Properties predicted by machine learning for materials that may not exist (not simulated directly)

Q: What does ML-DFT (PBEsol) give for Ta4SnB3 in P-3m1?
A: The bulk modulus is 221 GPa.